Approximate values from a learned model for possibly hypothetical materials (not first-principles results):

With ML-PBEsol + SOC, we obtain for orthorhombic LiSr2AlGe2 (space group #72) a phonon-limited resistivity at 300 K of 90 μΩ cm.
With ML-r²SCAN+rVV10 with HSE06 band edges, we obtain for an Ag vacancy (V(Ag)) in triclinic In3Ag3Se2S4 (space group #1) (growth conditions giving the lowest defect formation energy) (remark: further charges may be stable) a formation energy with Fermi level in mid gap of 0.5 eV.
Calculations on Ba4Sr6Zn5Sb10 (space group P-1) with ML-r2SCAN (remark: without LO-TO splitting) yield a top optical phonon of 187 cm-1.
With ML-r²SCAN+rVV10, we obtain for P42/mnm TiO2(100) on I4/mmm Ca4As2O(001) (remark: this method failed a lab check) a work of separation of 0.9 J/m².
Calculations on trigonal NiPd3Te4Se4 (space group #156) with ML-r²SCAN+rVV10 yield an energy of formation of -0.3 eV/atom.
Calculations on orthorhombic Ba4SnSiS8 (space group #26) with ML-HSE06 yield an electronic permittivity of 4.6.
Calculations on hexagonal Ba3SbBO3 (space group #194) with ML-r2SCAN yield a shear modulus of 28 GPa.
With an ML model of a dielectric-dependent hybrid + SOC, we obtain for the SrZr0.25Ge0.75O3/SrHf0.75Sn0.25O3 interface grown on LaAlO3(001) (remark: this method failed a lab check) an electron barrier from the first layer into the second of 1.4 eV.
With ML-r²SCAN+rVV10, we obtain for the (001) surface of LiMgBSe3 (space group Cc) a surface energy of 0.5 J/m2.
With ML-r2SCAN, we obtain for amorphous SiO2/HfO2 with an oxide layer of 50% Dy and 50% Ta (remark: a learned potential made the glass; this method failed a lab check; the HfO2 is largely crystalline) a threshold shift of -0.18 V.
With ML-r²SCAN, from the Fermi surface, we obtain for Rh2MnNi (space group Fm-3m) a mean plasma frequency of 5.0 eV.
Calculations on rhombohedral La2SnTe (space group #166) with ML-r²SCAN+rVV10 yield an energy of formation of -1.4 eV/atom.
With ML-r²SCAN+rVV10, we obtain for BaMg2Sb2(0001)/AgGaS2(103) (remark: this method failed a lab check) a work of separation of 1.0 J/m².
With ML-r²SCAN with HSE06 band edges, we obtain for TiGa3/Ge(100) (remark: this method failed a lab check) an electron barrier of 0.5 eV.
Calculations on the (101) surface of Li2GeF6 (space group P42/mnm) (from the bulk band edges) with ML-HSE06 yield an ionization energy of 10.9 eV.
Calculations on orthorhombic Hf3Mg2Zr3Sc2Ag4 (space group #65) with ML-r2SCAN yield an energy of formation of -0.1 eV/atom.
Calculations on the tetragonal Ag4Zn15Al(001) surface (space group #123) with ML-RPBE yield an adsorption energy of H by RPBE of 0.4 eV.
With ML-RPBE, we obtain for the monoclinic Zr21AlFe8Co14Sn21(101) surface (space group #10) an adsorption energy of N by RPBE of -1.5 eV.
With ML-r²SCAN+rVV10 with HSE06 band edges, we obtain for the AlSb(110)/CdAs2(110) heterojunction a valence offset (film less substrate) of 0.2 eV.
With ML-r²SCAN+rVV10, we obtain for two-layer BiSe2 (remark: this method failed a lab check) a work of separation of 0.34 J/m².
With ML-r2SCAN, we obtain for amorphous SiO2/HfO2 with an oxide layer of 75% Ca and 25% Mo (remark: a learned potential made the glass; this method failed a lab check; the HfO2 is largely crystalline) a threshold shift of -0.67 V.
With ML-r2SCAN, we obtain for orthorhombic Ta2NiRh2 (space group #36) an estimated band gap of 0.0 eV.
Calculations on Ba7Mn14Bi3P15 (space group P-3m1) with ML-r²SCAN+rVV10 yield an estimated band gap of 0.0 eV.
Calculations on a PtGe2(110) contact on BaF2(111), fit 3 with ML-r²SCAN+rVV10 with HSE06 band edges (remark: this method failed a lab check) yield an electron barrier of 3.2 eV.
With ML-r²SCAN with HSE06 band edges, we obtain for ErSb/Si(111), with interfacial Se (remark: this method failed a lab check; 4f levels left out) an electron barrier of 0.4 eV.
With ML-HSE06, we obtain for Nb16Ge2Si10O47(O2) (space group P1) an estimated band gap of 1.3 eV.
Calculations on monoclinic Sc2O(SeO3)(SeO4) (space group #15) with ML-r²SCAN+rVV10, quasi-harmonic to first order yield a mean linear thermal expansion at 300 K by r2SCAN of 13 10⁻⁶/K.
Calculations on trigonal Ca5Zn4Al (space group #156) with ML-r2SCAN yield a plasma frequency of 3.9 eV.
With ML-r²SCAN with HSE06 band edges, we obtain for Tb on Li's site in Li3TaO4 (space group C2/c) (remark: further charges may be stable; 4f levels left out) a transition level above valence band (+1/0) of 5.0 eV.
With ML-r2SCAN, we obtain for orthorhombic CrNi6Al (space group #17) a shear modulus of 95 GPa.
Calculations on LaHfO2 (space group P63/mmc) with ML-r²SCAN, quasi-harmonic to first order yield a mean linear thermal expansion at 300 K by r2SCAN of 8 10⁻⁶/K.
With ML-r2SCAN, we obtain for monoclinic NaLuW2O8 (sodium lutetium tungstate) (space group #13) a mean electron mass of 5 m_e.